Fm-3m CeO2(110) on F-43m TiPtGe(110); ML-r2SCAN+rVV10 (remark: this method failed a lab check); work of separation: 2.6 J/m²
GaPdMg3 [Pmmn]; ML-r2SCAN; estimated band gap: 0.0 eV
zirconium vanadate (100) surface [Pa-3]; an ML model of the study of adsorption in HSE06 (starting from r2SCAN's structures); adsorption energy of H by HSE06: -0.4 eV
PdVMg10La12 [R-3m]; ML-r2SCAN; shear modulus: 18 GPa